Estimates, from a fitted model

Columns: ML-estimated Young's modulus [GPa]; ML-estimated characteristic Debye temperature [K]
Co0.95Ru0.05SrSb [Fm-3m] is 78 245
O4Sn is 100 388
TaTiCN is 470 649
YN2O2 is 100 390
PI2N is 17 121
Ba4IrO6 is 100 277
Nb1.94V0.06SnC is 210 360
AlCMo2 is 280 510
cubic ZrSr6O8 [Fm-3m] is 150 427
Sc0.43V0.57C is 380 798
CrAu3.3Ni0.7 is 130 206
Co0.4Fe0.6 is 220 476
Mn4.08NdGe6Fe1.92 is 200 425
titanium monohydride is 170 592
hexagonal Pt5Mg18Si13 [P-62m] is 140 446
Zr0.51B2Ti0.49 is 546 1039
hexagonal Co2GeC [P6_3/mmc] is 220 419
Ni5Sn2Sb2 is 150 289
VTm is 78 212
Ba0.42Ni4Pb7Sn5 is 75 189
Hf0.9Te0.1C0.97 is 350 484
Y2RhSi2 is 170 391
Ca2.24Eu1.76In3Ge4 is 66 226
CuTeNi is 80 232